Calculated results with some random noise added

ZB GaAs, N substituting for As as a nearest neighbour of N substituting for As by approximate HSE06 → binding energy, neutral complex from neutral partners -0.33 eV
α-quartz SiO2, nearest-neighbor pair of a H interstitial and a Ga atom occupying a Si site by approximate HSE06 → binding energy (positive if they attract) (Ga_Si(0) + H_i(+1) → Ga_Si–H_i(+1)) 0.77 eV
monoclinic ZrO2, substitutional C on the O sublattice next to an Y_Zr substitution by approximate HSE06 → binding energy (positive if they attract) (C_O(-2) + Y_Zr(-1) → C_O–Y_Zr(-3)) -0.84 eV
4H-SiC (P63mc), complex of one Al atom in place of a host Si atom and N substituting for C at nearest-neighbour separation by approximate HSE06 → equilibrium binding energy at the valence band's top 0.98 eV
monoclinic HfO2 (P21/c), Sn at a site normally held by Hf directly beside one H atom in an interstitial position by approximate HSE06 → binding energy when E_F lies at mid-gap -0.12 eV
zinc-blende InP (F-43m), nearest-neighbor pair of a P vacancy and a Se_P substitution by approximate HSE06 (remark: the host may rearrange around Se_P–v_P(0)) → Fermi-level-dependent binding energy at the conduction band's bottom 0.25 eV
β-Ga2O3 (C2/m), In on Ga's site next to In on Ga's site by approximate HSE06 → neutral-state association energy -0.07 eV
c-Si, first-neighbour pair formed by a single Te atom replacing Si and Sn substituting for Si by approximate HSE06 → association energy for Sn_Si(0) + Te_Si(0) → Sn_Si–Te_Si(0) 0.07 eV